The numbers that follow are not calculations or measurements: all are machine-learned estimates of what the specified method would give. Some random noise has been added.

The binding energy (positive if they attract) (between neutral defects) for the H-F pair (H_i–F_Ge) in zinc blende Si0.5Ge0.5 (ordered arrangement of the alloy atoms), according to ML-predicted hybrid DFT (HSE06), is 2.8 eV.
Note that the ML-predicted hybrid DFT (HSE06) pair binding energy for neutral pair from neutral constituents (positive if bound) for La on Ge's site next to W on Ge's site in diamond-cubic Ge (Fd-3m) is 2.0 eV.
The ML-predicted hybrid DFT (HSE06) interstitial trapping energy (energy before capture minus energy after, neutral charge states throughout) for the vacancy-dopant cluster Se3V in Si after capturing an extra B atom between lattice sites is 1.4 eV.
Note on a single N interstitial bound to a cluster of four N substituted next to a vacancy in diamond cubic elemental silicon (Fd-3m): interstitial detachment energy (cost of moving the added interstitial far from the cluster, all species neutral) with ML-predicted hybrid DFT (HSE06) is 1.7 eV.
Entry for Ti at an interstitial site held at a vacancy with four Al on neighbouring lattice sites in diamond-cubic Ge (Fd3̄m): ML-predicted hybrid DFT (HSE06) interstitial trapping energy (energy before capture minus energy after, neutral charge states throughout) = 1.99 eV.
[ML-predicted hybrid DFT (HSE06)] The interstitial trapping energy for the defect in diamond-cubic Ge (Fd-3m) made by adding an extra Al atom between lattice sites to a dopant-vacancy complex of composition As2V (remark: all defects neutral) is about 4.83 eV.
For a complex of one vacancy and three Zn and one Be on adjoining lattice sites in diamond cubic elemental silicon (Fd-3m, no. 227), ML-predicted hybrid DFT (HSE06) gives the total complex binding energy (summed formation energies of the neutral constituents minus that of the neutral cluster) as about 6.95 eV.
Note that the ML-predicted hybrid DFT (HSE06) association energy (neutral defects, energy released on pairing) for In on Ge's site next to Nb on Si's site in zinc-blende SiGe (F-43m, an ordered alloy) is 0.9 eV.
Turning to substitutional zinc on the germanium site next to substitutional ruthenium on the silicon site (ZnGe–RuSi) in zinc-blende Si0.5Ge0.5 (F-43m, modeled as an ordered alloy), the ML-predicted hybrid DFT (HSE06) binding energy (positive if they attract) (between neutral defects) amounts to 0.17 eV.
The table lists the ML-predicted hybrid DFT (HSE06) capture energy (drop in energy on adding one neutral interstitial to the neutral cluster) for one vanadium atom in an interstitial position held at a vacancy decorated with three Te on adjacent substitutional sites in diamond-cubic Ge (Fd-3m) as about 1.46 eV.
